Throughout this document, values are a machine-learned model's estimates of what the named functional would produce, not calculations or measurements. Some random noise has been added.

The table lists the estimated HSE06 pairing energy (isolated neutral defects minus neutral pair, positive if bound) for zinc-blende ZnTe containing O substituting for Te and the Ni interstitial as nearest neighbours as 0.8 eV.
[estimated HSE06] The pair binding energy for substitutional Te on the F site and a vacancy on the F sublattice on neighbouring sites in CaF2 (Fm-3m) (remark: all defects neutral) is 4.1 eV.
In estimated HSE06, the neutral binding energy (referenced to the two isolated neutral defects, positive if pairing is favoured) associated with H occupying one Se site and one F atom adsorbed on the sheet side by side in monolayer MoSe2 is 1.87 eV.
The predicted complex binding energy (sum of the two neutral formation energies minus that of the neutral pair) for a single F atom replacing As in the first coordination shell of substitutional Ag on the Ga site in zinc-blende GaAs, using estimated HSE06, is 2.1 eV.
Checked the estimated HSE06 neutral binding energy (referenced to the two isolated neutral defects, positive if pairing is favoured) for Cr at a site normally held by B in the first coordination shell of a single F interstitial in cubic BN and got 1.2 eV.
The table lists the estimated HSE06 defect-defect binding energy for the Fe_Ga substitutional defect and the Co interstitial in adjacent positions in the zinc-blende GaAs lattice (remark: all defects neutral) as 1.1 eV.
Estimated HSE06 puts the binding energy (separated minus paired, all defects neutral) for Zn at an interstitial site directly beside Bi at a site normally held by O in ZrO2 (P21/c) at 2.2 eV.
Checked the estimated HSE06 binding energy (neutral pair relative to its separate neutral parts, positive if bound) for the first-neighbour pair formed by Sc at an interstitial site and Cd substituting for Ga in wurtzite GaN and got 4.0 eV.
Note on one Al atom in place of a host Ge atom with Co at an interstitial site as its nearest neighbour in GeO2 (P3121): defect-pair binding energy (all species neutral, positive for attraction) with estimated HSE06 is 5.14 eV.
The value we adopt for the estimated HSE06 defect-pair binding energy (all species neutral, positive for attraction) of the Sn vacancy and Be substituting for Sn in adjacent positions in the rutile SnO2 lattice is 2.20 eV.
Modelling the nearest-neighbour configuration of Pd on the Zr sublattice and one Ru atom in an interstitial position in ZrO2 (P21/c) with estimated HSE06, one finds that the pair binding energy (neutral charge states, negative if unbound) is 5.11 eV.
Density functional theory with estimated HSE06 puts the defect-pair binding energy (all species neutral, positive for attraction) for a defect pair in monolayer MoSe2 with an extra Pt atom on the monolayer next to La on the Mo sublattice at 2.17 eV.
Estimated HSE06 predicts the binding energy (cost of moving the two defects far apart, all species neutral) for the nearest-neighbour pair of the Si_O substitutional defect and the S interstitial in Al2O3 (C2/m) to be about 3.08 eV.
What does estimated HSE06 give for the neutral-pair binding energy of C at an interstitial site in the first coordination shell of the S interstitial in bixbyite Sc2O3? 2.4 eV.
System: a single P atom replacing Te with a single S interstitial as its nearest neighbour in zinc-blende ZnTe; functional: estimated HSE06; neutral complex binding energy: 1.04 eV.
For the defect binding energy (pair and separate parts all uncharged, positive means bound) of a defect pair in HfSiO4 with the Nb_i defect next to Sn occupying one Si site, estimated HSE06 yields 1.1 eV.
The pair binding energy (neutral charge states, negative if unbound) obtained with estimated HSE06 for the first-neighbour pair formed by substitutional N on the O site and the C_O substitutional defect in In2O3 (Ia-3) is 2.7 eV.
The value we adopt for the estimated HSE06 neutral-state binding energy of monolayer MoSe2 with a single Ti atom replacing Mo sitting right next to substitutional F on the Se site is 1.7 eV.
